Compound & Symmetry & Case & Method & Remark & E$_{form}$ (E$_F$ at midgap) [eV] \\
\hline
Ba$_2$SrTeO$_6$ & R$\bar{3}$, no. 148 & N$_{O}$ defect, Δμ at the growth limit of lowest defect ΔH$_f$ & ML-r2SCAN with HSE06 band edges & further charges may be stable & 3.53 \\
KTm3NbS7 & Pm, monoclinic & S(i), defect formation energy minimized over growth conditions & ML-r2SCAN with HSE06 band edges & further charges may be stable & 0.92 \\
Ba2ZnGe2O7 & P-421m & Al on Zn's site, in the growth that favours it most & ML-r2SCAN with HSE06 band edges & further charges may be stable & -0.95 \\
Au3SbS4 & Pmn21 & S on Sb's site, in the growth that favours it most & ML-r2SCAN with HSE06 band edges & further charges may be stable & 1.47 \\